# Approximate values from a learned model (not first-principles results)

Formula & Theory & Result \\
\hline
P-42$_{1}$m BaSe$_{3}$(001) covered by Pnma LaGaO$_{3}$(001) & ML-r2SCAN+rVV10 with HSE06 band edges & valence band discontinuity ΔE$_{v}$ (positive if higher in LaGaO$_{3}$) -1.72 eV \\
P4$_{2}$/mcm AgTaF$_{6}$(001) covered by P-3m1 CaI$_{2}$(0001) & ML-r2SCAN+rVV10 with HSE06 band edges & valence band discontinuity ΔE$_{v}$ (positive if higher in CaI$_{2}$) 0.91 eV \\